None of the values below was calculated or measured; each is a machine-learned estimate of what the named method would yield. Some random noise has been added.

Method: ML-predicted r2SCAN; property: work of separation; structure: the Al(111)/TaB(111) (CrB structure) junction incorporating B at an areal density of 13.5 nm^-2 (remark: not checked against measurements); value: 2.5 J/m².
If you need the relaxed separation work for the Pt(111)/O-ended delafossite-type PtCoO2(0001) stack with 0.57 ML of P between the layers (remark: this method has passed no lab check, and failed one on pairs that react), ML-predicted r2SCAN+rVV10 gives 1.6 J/m2.
What does ML-predicted HSE06 give for the defect-defect binding energy of the nearest-neighbour configuration of an extra N atom between lattice sites and an interstitial Pd atom in Si (remark: all defects neutral)? 1.3 eV.
As for a layer of CuAu(101) on a substrate of TaB(111) (CrB structure) with C at a dose of 1.3e15 cm^-2 sandwiched between them (remark: not checked against measurements), the relaxed interfacial work of separation with ML-predicted r2SCAN comes out at about 1.1 J/m².
